Surrogate-model predictions for real and hypothetical materials.

We ran ML-r2SCAN on Sc2ZrO5(100) [Pnma] and found that its valence band maximum below the vacuum level is 6.71 eV.

When the (310) surface of MgCd4Te5 [I-4] is calculated with ML-r2SCAN, the valence band maximum below the vacuum level is 5.64 eV.

We ran ML-r²SCAN+rVV10 on Be3Cd4NiSe2S6(110) [P-1] and found that its valence band maximum below the vacuum level is 5.85 eV.

When the (110) surface of FeAs2O4 [P42/mbc] is calculated with ML-r²SCAN+U+rVV10, the valence band maximum below the vacuum level is 5.12 eV.

We ran ML-r2SCAN on the (111) surface of NaPbClF2 [Cmcm] and found that its valence band maximum below the vacuum level is 6.54 eV.

When LiGeSeS(001) [P-1] is calculated with ML-r²SCAN+rVV10, the valence band maximum below the vacuum level is 5.47 eV.

We ran ML-r2SCAN on silver ferrite(01-12) [R-3m] and found that its valence band maximum below the vacuum level is 5.11 eV.

We ran ML-r2SCAN on ZnInAlO4(041) [Cmcm] and found that its valence band maximum below the vacuum level is 6.42 eV.

We ran ML-r²SCAN+rVV10 on the (100) surface of C15H15N3O3S [P-1] and found that its valence band maximum below the vacuum level is 5.24 eV.

We ran ML-r2SCAN on the (201) surface of SrCd2F6 [Pnma] and found that its valence band maximum below the vacuum level is 7.72 eV.

We ran ML-r²SCAN+rVV10 on barium orthogermanate(101) [Pnma] and found that its valence band maximum below the vacuum level is 4.54 eV.

We ran ML-r²SCAN+rVV10 on the (102) surface of P2BeI4 [I-42m] and found that its valence band maximum below the vacuum level is 5.90 eV.